- YNbRh2Bi2 (Pmn21, no. 31): ML-r2SCAN predicted min. direct gap 1.00 eV
- body-centered cubic Na(100)/orthorhombic SrSnO3(001) contact: ML-r²SCAN+rVV10 with HSE06 band edges (remark: this method failed a lab check) ΦBp 3.71 eV
- CaTaPd6 (P4/mmm, no. 123): ML-r2SCAN ρλ along the most favorable axis 25.4 ×10⁻¹⁶ Ω m²
- junction between InGaAs (In fraction 0.375) and InAlAs (In fraction 0.5625) on In0.375Ga0.625As(001): ML-HSE06 + spin-orbit coupling predicted bandgap of In0.5625Al0.4375As 1.33 eV